Approximate values from a learned model for materials that may not exist

Within ML-r2SCAN+rVV10 with HSE06 band edges, a Cmc21 SrBi2Ta2O9(110)/P-6m2 InSe(0001) junction is found to have a valence offset (film less substrate) of -1.52 eV.
Fm-3m BaO(100) on Fm-3m CaF2(110) was studied in ML-r2SCAN+rVV10 with HSE06 band edges, where its valence offset (film less substrate) equals 4.22 eV.
Within ML-r2SCAN+rVV10 with HSE06 band edges, a P-3m1 CaMg2N2(0001)/F-43m SiC(110) junction is found to have a valence offset (film less substrate) of 0.10 eV.
Within ML-r2SCAN+rVV10 with HSE06 band edges, P42/mnm MgF2(101) on Pm-3m KZnF3(110) is found to have a valence offset (film less substrate) of -1.33 eV.
Within ML-r2SCAN+rVV10 with HSE06 band edges, a P4/nmm BiOBr(001)/P63/mmc LaSeF(10-10) junction is found to have a valence offset (film less substrate) of -2.47 eV.
a P4/nmm LaOCl(001)/Cmcm Ca3VN3(100) junction was studied in ML-r2SCAN+rVV10 with HSE06 band edges, where its valence offset (film less substrate) equals -4.56 eV.
Within ML-r2SCAN+rVV10 with HSE06 band edges, a R-3m BaTiF6(11-20)/P63/mmc WS2(0001) junction is found to have a valence offset (film less substrate) of -5.20 eV.
Within ML-r2SCAN+rVV10 with HSE06 band edges, a Fm-3m CaF2(111)/R-3m Ba3V2O8(0001) junction is found to have a valence offset (film less substrate) of -3.38 eV.
a F-43m GaAs(110)/Ibam SiS2(010) junction, lattice match 3 was studied in ML-r2SCAN+rVV10 with HSE06 band edges, where its valence offset (film less substrate) equals 1.80 eV.
an I4/mmm SrO2(001)/Fm-3m ThO2(110) junction was studied in ML-r2SCAN+rVV10 with HSE06 band edges, where its valence offset (film less substrate) equals 0.44 eV.
Fm-3m Li2O(111) on Fm-3m MgS(100) was studied in ML-r2SCAN+rVV10 with HSE06 band edges, where its valence offset (film less substrate) equals -0.66 eV.
Within ML-r2SCAN+rVV10 with HSE06 band edges, R-3c InF3(01-12) on P4mm BaTiO3(110) is found to have a valence offset (film less substrate) of -3.44 eV.